- V2Ag3RhAu3 (C2/m): ML-r2SCAN meta-GGA elastic stiffness constant C44 56.3 GPa